Within ML-r2SCAN, trigonal Na2TeO3 (sodium tellurate(IV)) (P-3) (remark: without LO-TO splitting) is found to have a highest-frequency Γ mode without LO–TO splitting of 769 cm^-1.

Within ML-r2SCAN+U, triclinic Mo9O23F8 (P1) (remark: without LO-TO splitting) is found to have a highest-frequency Γ mode without LO–TO splitting of 1057 cm^-1.

Within ML-r2SCAN, β-dipotassium chromate (remark: without LO-TO splitting) is found to have a highest-frequency Γ mode without LO–TO splitting of 965 cm^-1.

cubic KPH4 (F-43m) was studied in ML-r2SCAN0 (remark: without LO-TO splitting), where its highest-frequency Γ mode without LO–TO splitting equals 2628 cm^-1.

triclinic Y11Ho5O24 (P1) was studied in ML-r2SCAN (remark: without LO-TO splitting), where its highest-frequency Γ mode without LO–TO splitting equals 605 cm^-1.

tetragonal BeZn2MgTe4 (I-4) was studied in ML-r2SCAN (remark: without LO-TO splitting), where its highest-frequency Γ mode without LO–TO splitting equals 413 cm^-1.

Within ML-r2SCAN, orthorhombic NbHf5Ba5KO18 (Pmmm) (remark: without LO-TO splitting) is found to have a highest-frequency Γ mode without LO–TO splitting of 829 cm^-1.

GeP2S6 (R3) was studied in ML-r2SCAN+rVV10 (remark: without LO-TO splitting), where its highest-frequency Γ mode without LO–TO splitting equals 576 cm^-1.